1. monolayer Sb2Te3 on Re(0001): ML-r2SCAN+rVV10 ideal work of separation (unrelaxed) 1.8 J m⁻²
2. Sc₃Cd₂Si₃Pd₃ (space group Imm2): ML-r²SCAN ħω_p 2.8 eV
3. Si0.40625Ge0.59375/Si0.71875Ge0.28125 on Si(001): ML-HSE06 + spin-orbit coupling (remark: this method failed a lab check) conduction-band edge of Si₀.₇₁₈₇₅Ge₀.₂₈₁₂₅ above that of Si₀.₄₀₆₂₅Ge₀.₅₉₃₇₅ -0.1 eV
4. Sr7Zn4PN9 (space group P63/mmc): ML-r2SCAN, quasi-harmonic to first order mean linear thermal expansion coefficient at 300 K from r2SCAN 11 ×10⁻⁶ K⁻¹
5. TaIr on Ga2AsP(110): ML-r²SCAN specific interface energy γ_i 1.1 J m⁻²
6. BiScO₃/K₀.₅Ag₀.₅Ta₀.₂₅Nb₀.₇₅O₃ heterostructure on BaSn₀.₇₅Ge₀.₂₅O₃(001): an ML model of a dielectric-dependent hybrid + spin-orbit coupling (remark: this method failed a lab check) valence-band edge of BiScO₃ above that of K₀.₅Ag₀.₅Ta₀.₂₅Nb₀.₇₅O₃ 0.3 eV
7. AlPtY₂ (space group R3m): ML-r2SCAN+rVV10 ħω_p 3.4 eV
8. vanadium (space group P4₁32), dilute Mg impurity: ML-r²SCAN impurity solution energy relative to its pure element 1.2 eV
9. B₂O₃–ZnO–WO₃–TiO₂ glass (20.5 mol% B₂O₃, 32.5 mol% ZnO, 27.7 mol% WO₃, 19.3 mol% TiO₂): ML-r2SCAN+rVV10 (remark: a learned potential made the glass) gravimetric density 4.5 g/cm^3
10. Be₄SrBaN₄ (space group Pmmm): ML-r2SCAN+rVV10 hole effective mass m_p* 1.5 m_e
11. LaYO3/Sr0.5Ca0.5TiO3 on SrHf0.5Sn0.5O3(001): an ML model of a dielectric-dependent hybrid + spin-orbit coupling (remark: this method failed a lab check) valence-band edge of LaYO₃ above that of Sr₀.₅Ca₀.₅TiO₃ -0.4 eV
12. MgAs₆N₁₂H₄ (space group P-1): ML-r²SCAN electron band mass 0.6 m_e